These calculated values have been blurred a little, so none is exact

We ran approximate HSE06 on the Zn_Ga-As_N associate in GaN (remark: As_N–Zn_Ga can rearrange into a lower defect) and found that its (0/-1) acceptor level below the conduction band is 1.55 eV.
When the F_O-F_O associate in baddeleyite (ZrO2) is calculated with approximate HSE06 (remark: at or just beyond a band edge in HSE06), the (0/-1) acceptor level below the conduction band is -0.2 eV.
When a vacancy of C next to a vacancy of C in 4H-SiC (P63mc) is calculated with approximate HSE06, the (+1/0) donor level below the conduction band is 1.04 eV.
When interstitial N in monoclinic HfO2 (P21/c) is calculated with approximate HSE06 (remark: N_i can rearrange into a lower defect), the (+1/0) donor level below the conduction band is 3.26 eV.